Approximate values from a learned model for materials that may not exist (not calculations).

[ML-r²SCAN+rVV10 with HSE06 band edges] triclinic Au1 Bi7 Ca8 S32 Y8 (space group P-1, #2), Pt substituting for Bi, at the chemical potential limit most favorable to the defect (remark: further charges may be stable): defect formation enthalpy with the Fermi energy at midgap = 1.5 eV
[ML-r²SCAN with HSE06 band edges] CsAsO3 (space group P21/c), O vacancy, in the growth that favours it most (remark: further charges may be stable): defect formation enthalpy with the Fermi energy at midgap = 0.4 eV
[ML-r²SCAN with HSE06 band edges] clinopyroxene CaMgGe2O6, Au substituting for Mg, at the chemical potential limit most favorable to the defect (remark: further charges may be stable): defect formation enthalpy with the Fermi energy at midgap = 1.7 eV
[an ML model of the study of a defect (r²SCAN+rVV10, against HSE06's band edges, with one trapped carrier's self-interaction removed)] cubic Al1 C6 Cs2 Mn1 N6 (space group Fm-3m, #225), interstitial H atom (remark: further charges may be stable): formation energy of the defect with the Fermi level at mid-gap, under growth conditions that favour it = 1.8 eV